Estimated by a model fitted to DFT

Compound; System; Theory; Charge-conserving binding energy for Te_Si(+2) + O_i(0) → Te_Si–O_i(+2) [eV]
4H-SiC; complex of Te substituting for Si and an O atom at an interstitial site; ML-predicted HSE06; 0.15